Properties predicted by machine learning for real and hypothetical materials:

tetragonal ZnVSH5 in I4/mcm / ML-r²SCAN+U / hole effective mass: 1.5 m₀
(110) tetragonal CsTaTeO6 surface in P4122, from the bulk band edges / ML-r²SCAN+rVV10 / ionization potential (IP): 6.5 eV
triclinic Sr4Ag4Ge2Te9 in P1 / ML-DFT-r2SCAN / bulk modulus B0: 33 GPa
amorphous Sc2O3 on Ga2AsP / ML-r²SCAN with hybrid band edges (remark: a learned potential made the glass; this method failed a lab check) / conduction band discontinuity (Sc2O3 relative to Ga2AsP): 1.5 eV